# A fitted model's guesses for real and hypothetical materials

At the ML-r2SCAN+rVV10 level, a two-layer CoO slab (remark: this method failed a lab check) shows a work of separation of 0.466 J/m².

According to ML-r2SCAN+rVV10, a two-layer CrOBr slab (remark: this method failed a lab check) has a work of separation of 0.251 J/m².